Estimates, from a fitted model

For each compound: ML-estimated relative permittivity; ML-estimated band gap energy [eV]; ML-estimated tensile modulus [GPa]
PbZr0.77Ti0.23O3 (P4mm), 140 3.69 116
Bi0.77Y0.23VO4, 32 2.64 93
Li₂YbF₅, 9 5.07 96
CaTiNb₂O₈, 33 3.57 157
PbTi₀.₄Hf₀.₆O₃, 280 3.62 122
TmTaTiO₆, 26 3.60 206
Ba₂SnSi₂O₈, 10 5.07 108
NaMgVO₄, 8 3.49 121
SrSiAs₂, 16 1.44 62
PbTi0.27Hf0.73O3, 140 3.68 128
HoTiSbS₆, 45 1.15 59
NaVZnO₄, 8 3.05 75
Ba₂Mg₀.₈₆Zn₀.₁₄WO₆, 19 3.66 193
Ba₂BiNbS₆, 41 1.28 58
Mn₂CoSi₂O₇ (P4̄2₁m), 9 4.40 117
Ba₂HfO₄ (P4₂/ncm), 25 4.72 151
Na₂PdO₃, 10 1.50 130
Ca₂Zr₈Cu₆ReO₂₆, 44 1.83 217
Gd2GaFeO6, 24 2.56 210
Ca₄LaDy₃O₁₀, 20 5.39 160
Ba₁.₆Sr₀.₄TbCe₀.₀₁₈NbO₆.₀₄, 39 3.75 183
CaHf₀.₃₆Ge₀.₆₄O₃, 15 5.13 178
AlS, 9 2.64 53
Ba1.2Sr0.8HoNbCe0.018O6.036, 36 3.85 186
Ca₄YFe₃O₁₀, 19 2.24 147
Sr₅Nb₂Ta₂S₁₅, 37 1.33 69
Ni₂Sr₃Nb₄O₁₅, 23 2.85 161
Ba₀.₈₂Ca₀.₁₈ZrO₃ (I4/mcm), 51 4.96 225
Ba₁.₉₆Sr₀.₀₄TbNbRh₀.₀₁₈O₆.₀₄, 40 3.44 196
Cu₅Sn₄K₂O₁₄, 10 2.34 130
Ba4LaCe3O10, 26 3.52 112
B4FeO8Br, 7.5 2.68 170